Approximate values from a learned model for real and hypothetical materials (not calculations).

Rb4NaTl3Cl8 [R-3m] by ML-r2SCAN+rVV10 => effective mass of a hole (m*_h) 3.9 m₀
Cs2YAcO4 [P2/m] by ML-r2SCAN => effective mass of a hole (m*_h) 1.55 m₀
Cs7AsTe2 [P63/mmc] by ML-r2SCAN+rVV10 => effective mass of a hole (m*_h) 3.3 m₀
CsICl2 [R-3m] by ML-r2SCAN+rVV10 => effective mass of a hole (m*_h) 2.47 m₀
Sr2Y2Se5 [Pnma] by ML-r2SCAN => effective mass of a hole (m*_h) 0.78 m₀
AgAuF6 [C2/m] by ML-r2SCAN => effective mass of a hole (m*_h) 1.12 m₀
SrGeS2 [Pmc21] by ML-r2SCAN+rVV10 => effective mass of a hole (m*_h) 0.65 m₀
CsMoBr6 [Fd-3m] by ML-r2SCAN+U+rVV10 => effective mass of a hole (m*_h) 2.10 m₀